Estimates for ideal, clean interfaces

| Crystal | Theory | Work of separation W_sep [J/m2] |
|---|---|---|
| GeSe (100) with a RbPrSe2 (10-14) overlayer | estimated r2SCAN+rVV10 | 0.47 |